Machine-learning estimates, not calculations

the beryllium (0001)/zinc metatitanate (10−14) (ilmenite structure) interface was studied in estimated r2SCAN+rVV10 (remark: this method failed a lab check: a work of adhesion's change between two substrates), where its work of separation (WoS) equals 1.4 J/m^2.
trigonal Ce2N2Se (01-11) on top of orthorhombic silver sulfate (011) was studied in estimated r2SCAN+rVV10, where its work of interfacial separation equals 1.2 J/m^2.
Within estimated r2SCAN+rVV10, cubic strontium titanate (100) on top of trigonal neodymium oxyselenide (01-11) is found to have a work of interfacial separation of 1.5 J/m^2.
I-42m Cu2CdGeTe4(110) on Pn-3m Cu2O(110) was studied in estimated r2SCAN+rVV10, where its work of interfacial separation equals 1.3 J/m^2.
Within estimated r2SCAN+rVV10, I4/mcm Cr5B3(001) on R-3m KLaO2(10-14) (remark: this method failed a lab check: work of separation) is found to have a work of interfacial separation of 1.3 J/m^2.
Within estimated r2SCAN+rVV10, bcc potassium (100) on top of hexagonal gallium nitride (10-10) (remark: this method failed a lab check: work of separation) is found to have a work of interfacial separation of 0.9 J/m^2.
Within estimated r2SCAN+rVV10, Pm-3m RbGeI3(110) on P42/mnm SnO2(100) is found to have a work of interfacial separation of 0.6 J/m^2.
Within estimated r2SCAN+rVV10, Fm-3m KI(100) on P4/nmm Ba2OTe(001) is found to have a work of interfacial separation of 0.4 J/m^2.
Within estimated r2SCAN+rVV10, tetragonal TiAlN2 (110) [rock salt (100)] on top of cubic barium fluoride (110) (remark: this method failed a lab check: work of separation) is found to have a work of interfacial separation of 0.8 J/m^2.
P-3m1 Pd3P2S8(0001) on P63/mmc InGaO3(0001) was studied in estimated r2SCAN+rVV10, where its work of interfacial separation equals 0.5 J/m^2.
orthorhombic Pb2OClF (111) on top of trigonal SrMg2As2 (0001) was studied in estimated r2SCAN+rVV10, where its work of interfacial separation equals 1 J/m^2.
Pm-3m Sc3InN(110) on I-42d CuAlSe2(110) was studied in estimated r2SCAN+rVV10 (remark: this method failed a lab check: work of separation), where its work of interfacial separation equals 1.8 J/m^2.
cubic thorium mononitride (100) on top of CsCl-type HoHg (111) was studied in estimated r2SCAN+rVV10, where its work of interfacial separation equals 2 J/m^2.
cubic YbHg (110) on top of tetragonal dicobalt boride (211) was studied in estimated r2SCAN+rVV10, where its work of interfacial separation equals 2.8 J/m^2.
tetragonal Nb5Te4 (110) on top of cubic niobium-tin (100) was studied in estimated r2SCAN+rVV10, where its work of interfacial separation equals 1.8 J/m^2.
P-421c Pd4S(110) on Pm-3m Ba3SnO(100) was studied in estimated r2SCAN+rVV10, where its work of interfacial separation equals 2.7 J/m^2.
Within estimated r2SCAN+rVV10, tetragonal MnIr (101) on top of cubic tetrairon nitride (100) is found to have a work of interfacial separation of 4.4 J/m^2.
Within estimated r2SCAN+rVV10, hexagonal Pt2Ge (10-11) on top of fcc aluminum (111) is found to have a work of interfacial separation of 3.4 J/m^2.
orthorhombic dicobalt silicide (101) on top of cubic cadmium sulfide (111)A was studied in estimated r2SCAN+rVV10 (remark: this method failed a lab check: work of separation), where its work of interfacial separation equals 1.6 J/m^2.
Within estimated r2SCAN+rVV10, tetragonal Ba2TiSi2O8 (100) on top of rhombohedral boron (10-11) is found to have a work of interfacial separation of 1.6 J/m^2.
Within estimated r2SCAN+rVV10, B2 HoRh (110) on top of rhombohedral PdCoO2 (01-12) is found to have a work of interfacial separation of 3.1 J/m^2.
cubic iridium (100) on top of tetragonal zinc silicon arsenide (110) was studied in estimated r2SCAN+rVV10 (remark: this method failed a lab check: work of separation), where its work of interfacial separation equals 3.9 J/m^2.
Within estimated r2SCAN+rVV10, R-3m PtCoO2(0001) on Pm-3m Fe4N(110) is found to have a work of interfacial separation of 5.8 J/m^2.
Within estimated r2SCAN+rVV10, rhombohedral calcium cyanamide (11-20) on top of orthorhombic indium oxyfluoride (011) is found to have a work of interfacial separation of 1.3 J/m^2.
tetragonal tungsten disilicide (101) on top of hexagonal palladium silicide (0001) was studied in estimated r2SCAN+rVV10, where its work of interfacial separation equals 3.2 J/m^2.
rhombohedral Ti8C5 (01-15) on top of hexagonal cobalt (10-10) was studied in estimated r2SCAN+rVV10, where its work of interfacial separation equals 3.1 J/m^2.
P63/mmc Ti(10-11) on R-3m CaCN2(01-12) was studied in estimated r2SCAN+rVV10 (remark: this method failed a lab check: work of separation), where its work of interfacial separation equals 1.4 J/m^2.
Immm RbO(001) on I41/amd Mg2NF(001) was studied in estimated r2SCAN+rVV10, where its work of interfacial separation equals 0.3 J/m^2.
Within estimated r2SCAN+rVV10, cubic zirconium nitride (100) on top of orthorhombic magnesium tetraboride (101) (remark: this method failed a lab check: work of separation) is found to have a work of interfacial separation of 2.2 J/m^2.
orthorhombic calcium zirconate (010) on top of cubic lithium sulfide (110) was studied in estimated r2SCAN+rVV10, where its work of interfacial separation equals 1.2 J/m^2.
Within estimated r2SCAN+rVV10, the strontium (001)/yttrium orthovanadate (110) (zircon structure) interface (remark: this method failed a lab check: a work of adhesion's change between two substrates) is found to have a work of separation (WoS) of 1.1 J/m^2.
P63/mmc Hf(10-10) on R-3m RbDyS2(10-11) was studied in estimated r2SCAN+rVV10 (remark: this method failed a lab check: work of separation), where its work of interfacial separation equals 1.7 J/m^2.